These notes report only estimates from a machine-learned model of what the named methods would give, not calculations or measurements. Some random noise has been added.

For a complex of one Bi atom in place of a host In atom and the Se_P substitutional defect at nearest-neighbour separation in zinc-blende InP, the surrogate HSE06 defect binding energy (pair and separate parts all uncharged, positive means bound) is about 0.72 eV.
Within surrogate HSE06, the binding energy (separated minus paired, all defects neutral) for Si at a site normally held by As and Sb substituting for As on neighbouring sites in BAs comes to 0.42 eV.
Surrogate HSE06 puts the neutral-state binding energy for a complex of the O interstitial and one Al atom in an interstitial position at nearest-neighbour separation in Si3N4 at 6.0 eV.
The surrogate HSE06 number for the binding energy of an interstitial W atom and an extra Ru atom between lattice sites in adjacent positions in the TiO2 (I41/amd) lattice (remark: all defects neutral) is about 0.79 eV.
If surrogate HSE06 is used for one Sr atom in place of a host Ga atom paired with substitutional Pt on the Ga site at nearest-neighbour distance in GaAs (F-43m), the resulting neutral complex binding energy is about 0.81 eV.
The surrogate HSE06 data give the neutral-pair binding energy (positive when the pair is more stable than its separate neutral parts) for the Co interstitial adjacent to Nb at an interstitial site in TiO2 (P42/mnm) as -0.7 eV.
We report the surrogate HSE06 association energy (energy released on pairing, with all species neutral) for the Bi_N substitutional defect immediately neighbouring a vacant O site in orthorhombic Si2N2O as 0.5 eV.
[surrogate HSE06] The binding energy for a defect pair in InP with one Ag atom in place of a host In atom next to the O_i defect (remark: all defects neutral) is 0.7 eV.
For In0.5Ga0.5As, with In and Ga in alternate (001) planes (the real alloy is mostly random) containing substitutional S on the As site and one Co atom in place of a host Ga atom as nearest neighbours, we find the surrogate HSE06 pair dissociation energy (energy needed to split the neutral pair into isolated neutral defects) to be 0.4 eV.
Within the surrogate HSE06 approximation, the pairwise binding energy for a defect pair in La2O3 with the Mn-on-La substitution next to H substituting for O (remark: all defects neutral) takes the value about 0.33 eV.
The surrogate HSE06 prediction for the neutral-state binding energy of a pair of adjacent defects in monolayer MoTe2 comprising the Mo adatom and a single Pt adatom is 0.6 eV.
Using surrogate HSE06, we find that the pair stabilization energy (energy saved by combining two neutral defects into a neutral complex) for substitutional vanadium on the Ga site adjacent to an interstitial Mn atom in zinc-blende GaAs is 1.71 eV.
Result for an extra H atom on the monolayer immediately neighbouring one C atom in place of a host W atom in monolayer WSe2, surrogate HSE06 level, neutral-pair binding energy: 3.1 eV.
